Estimates, from a fitted model

Columns: ML-estimated Young's modulus [GPa]; ML-estimated isotropic shear modulus [gigapascals]; ML-estimated total thermal conductivity [W/(m K)]
AlCMo is 287 116 19.7
YTaGa₂BPt₃ is 157 58 12.8
Fe₆Ag₁₆Si₇ is 121 43.7 12.7
orthorhombic V₃N [#62] is 291 112 22.4
Hf₀.₆Nb₀.₄B₂ is 552 239 92
Hf3H2C2N3 is 226 91 9.2
hexagonal Nb₀.₉₃Mn₂.₀₇ [#194] is 235 99 7.3
TlBMo is 176 70 20.8
MoNiV is 245 89 19.7
Ti₀.₈V₀.₂C is 471 197 31.6
Al₀.₇₆CuTe₂Sb₀.₂₄ is 51 19.8 2.03
K₂NbLiSe₄ is 18.4 7.2 0.92
Gd6MnGe6Te22 is 41.9 16.6 0.79
Ti₀.₆₅Zr₀.₃₅B₂ is 552 249 98
CuCdAlSe₃ is 61 22.4 1.42
Cu₆Sb₅ is 93 33.7 28.5
Zn3P6N8O6 [P-3] is 156 63 6.9
Ta3.48Sb0.52 is 222 81 8.9
CaZr₄Ni₃O₁₂ is 233 94 2.87
Co₂MoPt₄ is 250 91 19.8
hexagonal Hf₃Si₀.₄Ge₀.₆C₂ [#194] is 303 126 23.0
Cr₀.₇₉Fe₀.₂₁ is 279 108 9.3
MnPd2Rh is 186 70 43.6
Ti₀.₉₂Mg₀.₀₈O₂ is 230 85 5.3
Ti₀.₉₁Nb₀.₀₉C is 468 195 35.5
I2O3 is 44.8 17.4 1.93
Hf0.08Zr0.92B2 is 514 235 110
W₂N is 385 152 28.5
ZrAlGa is 196 80 25.8
K2Li2IrSe4 is 30.4 11.6 1.12
InAu₅ is 67 23.1 70
SrAlGaO₄ is 112 43.8 2.99